Within ML-r2SCAN with HSE06's shift, a-Se-S-P (36 at.% S and 4 at.% P, balance Se) (remark: a learned potential made the glass; this method failed a lab check) is found to have an estimated band gap energy by the Tauc method of 1.76 eV. Within ML-r2SCAN with HSE06's shift, a-Sb-S-As-Se (22 at.% S, 16 at.% As and 14 at.% Se, balance Sb) (remark: a learned potential made the glass; this method failed a lab check) is found to have an estimated band gap energy by the Tauc method of 0.64 eV. amorphous titanium niobium magnesium oxide (Ti0.48Nb0.46Mg0.06O2.17) was studied in ML-r2SCAN with HSE06's shift (remark: a learned potential made the glass; this method failed a lab check), where its estimated band gap energy by the Tauc method equals 4.10 eV. amorphous zirconium silicon phosphorus oxide (Zr0.46Si0.44P0.1O2.05) was studied in ML-r2SCAN with HSE06's shift (remark: a learned potential made the glass; this method failed a lab check), where its estimated band gap energy by the Tauc method equals 5.62 eV.